Within ML-r2SCAN with HSE06's shift, Si$_{0.7}$Al$_{0.24}$B$_{0.06}$O$_{1.637}$N$_{0.142}$ glass (remark: a learned potential made the glass; this method failed a lab check) is found to have an estimated Tauc optical gap of 6.4 eV.